# Values estimated by a neural network for possibly hypothetical materials (not simulated directly)

We ran ML-r2SCAN+rVV10 with HSE06 band edges on the Zn(0001)/Al-ended LiAlO2(101) interface and found that its Schottky barrier height for electrons is 2.7 eV. When a vacant zinc site in Cs2Zn2BeTe4 (space group #72) is calculated with ML-HSE06 (remark: further charges may be stable), the acceptor ionization energy (-1/0) is 0.6 eV. When Sn2Sb2PtRh (space group #139) is calculated with ML-r²SCAN, the bulk modulus K is 106 GPa. We ran ML-HSE06 on ScAlAtO6 (space group P42nm) and found that its predicted energy gap is 0.7 eV. We ran ML-r2SCAN with HSE06's shift on Sr–B–Al–O–N glass (36.6 at.% Sr, 7.8 at.% B, 4.4 at.% Al, 43.5 at.% O and 7.7 at.% N) (remark: a learned potential made the glass; this method failed a lab check) and found that its predicted optical gap E_opt from Tauc extrapolation is 3.4 eV. We ran ML-r2SCAN+rVV10 on Hf–B–Zr–O–N glass (27.7 at.% Hf, 6.2 at.% B, 2.6 at.% Zr, 50.8 at.% O and 12.7 at.% N) (remark: a learned potential made the glass) and found that its per-atom formation energy is -3.1 eV/atom. We ran ML-HSE06 on Cs2LiTaTe4 (space group #70) and found that its predicted energy gap is 2.1 eV. When BaSrMgP2 (space group #36) is calculated with ML-HSE06, the ε_∞ is 7.1. When MnCuZnP2 (space group P1) is calculated with ML-r2SCAN+rVV10, the bulk modulus K is 87 GPa. We ran ML-r2SCAN+rVV10 on Si–La–O–N glass (25.8 at.% Si, 14.5 at.% La, 32.2 at.% O and 27.4 at.% N) (remark: a learned potential made the glass) and found that its per-atom formation energy is -2.4 eV/atom. When rubidium vacancy hopping in Rb2MgS2 (space group #72) (ion charge: 2, path: the easiest) is calculated with ML-HSE06 on a learned potential's paths, the E_mig is 0.3 eV. When Cu(111) on Zr-ended SrZrO3(010) (orthorhombic perovskite structure) is calculated with ML-r2SCAN+rVV10 with HSE06 band edges, the Schottky barrier height for electrons is 2.1 eV.